Machine-learning estimates, not calculations

ML-estimated HSE predicts that a complex of Se replacing O and Ta replacing Hf in m-HfO<sub>2</sub> has an E<sub>bind</sub> ((Se<sub>O</sub>–Ta<sub>Hf</sub>)′′ formed from Se<sub>O</sub>′ + Ta<sub>Hf</sub>′, positive = bound) of 0.71 eV.